{"compound": "Cs3Ba3V6Fe2O16", "space_group": "C2/m", "method": "ML-DFT (r2SCAN)", "energy separation to the next valence band of the same spin [eV]": 0.030}
{"compound": "orthorhombic VNbLiO6", "space_group": "Cmm2", "method": "ML-r2SCAN+U", "energy separation to the next valence band of the same spin [eV]": 0.030}
{"compound": "KPuCl4", "space_group": "P4/mmm", "method": "ML-r2SCAN+rVV10", "energy separation to the next valence band of the same spin [eV]": 0.050}
{"compound": "triclinic Co3Ga4P6O24", "space_group": "P-1", "method": "ML-r2SCAN+U", "energy separation to the next valence band of the same spin [eV]": 0.051}
{"compound": "Ca4MnCr3F24", "space_group": "R-3", "method": "ML-r2SCAN+U", "energy separation to the next valence band of the same spin [eV]": 0.008}
{"compound": "trigonal GaMnNaF6", "space_group": "P-31c", "method": "ML-r2SCAN+U", "energy separation to the next valence band of the same spin [eV]": 0.000}
{"compound": "orthorhombic potassium barium hexanitrocuprate(II)", "space_group": "Fmmm", "method": "ML-DFT (r2SCAN)", "energy separation to the next valence band of the same spin [eV]": 0.731}
{"compound": "trigonal MnRb2Cl5Br", "space_group": "P31m", "method": "ML-r2SCAN+rVV10", "energy separation to the next valence band of the same spin [eV]": 0.006}
{"compound": "monoclinic Mo4Cu2YBa4O16", "space_group": "Cm", "method": "ML-r2SCAN+U", "energy separation to the next valence band of the same spin [eV]": 0.044}
{"compound": "monoclinic SrCrAs2O8", "space_group": "C2/m", "method": "ML-r2SCAN+U", "energy separation to the next valence band of the same spin [eV]": 0.157}
{"compound": "orthorhombic ordered EuI0.5Cl1.5", "space_group": "Pmma", "method": "ML-r2SCAN+rVV10", "energy separation to the next valence band of the same spin [eV]": 0.000}
{"compound": "triclinic OsAgIn2Cl8", "space_group": "P-1", "method": "ML-r2SCAN+rVV10", "energy separation to the next valence band of the same spin [eV]": 0.155}
{"compound": "trigonal NiCuCo6Fe16O32", "space_group": "P312", "method": "ML-r2SCAN+U", "energy separation to the next valence band of the same spin [eV]": 0.015}
{"compound": "monoclinic VRbOF3", "space_group": "C2/m", "method": "ML-r2SCAN+U", "energy separation to the next valence band of the same spin [eV]": 0.011}
{"compound": "C12H12Mn2F2O10", "space_group": "P-1", "method": "ML-r2SCAN+rVV10", "energy separation to the next valence band of the same spin [eV]": 0.026}
{"compound": "tetragonal Mn2Cu10Sb4S13", "space_group": "I-42m", "method": "ML-DFT (r2SCAN)", "energy separation to the next valence band of the same spin [eV]": 0.010}